Estimated by a model fitted to DFT

Task: estimate the ML-predicted r2SCAN+rVV10 result for a rhombohedral Ga2O3(10-11)/β-TeO3(10-11) junction.
Answer: W_sep 2.76 J/m²

Task: estimate the ML-predicted r2SCAN+rVV10 result for a bct In(001)/orthorhombic Pd3S(110) junction.
Answer: W_sep 2.61 J/m²

Q: What does ML-predicted r2SCAN+rVV10 give for a cubic ScAl3(100)/cubic PmPo(100) junction?
A: The W_sep is 1.25 J/m².

Q: What does ML-predicted r2SCAN+rVV10 give for a tetragonal HfSiS(001)/cubic TiW(100) [bcc (100)] junction?
A: The W_sep is 2.13 J/m².

Q: What does ML-predicted r2SCAN+rVV10 give for a rhombohedral GaBO3(10-14)/rhombohedral RbLuSe2(10-14) junction?
A: The W_sep is 0.59 J/m².

Task: estimate the ML-predicted r2SCAN+rVV10 result for a hexagonal close-packed Os(10-10)/rhombohedral CaCN2(01-12) junction (remark: this method failed a lab check: work of separation).
Answer: W_sep 1.1 J/m²

Q: What does ML-predicted r2SCAN+rVV10 give for a cubic Nb3Ge(100)/ferroelectric orthorhombic HfO2(100) junction (remark: this method failed a lab check: work of separation)?
A: The W_sep is 2.53 J/m².

Task: estimate the ML-predicted r2SCAN+rVV10 result for a trigonal V6C5(0001)/fcc Cu(100) junction.
Answer: W_sep 4.02 J/m²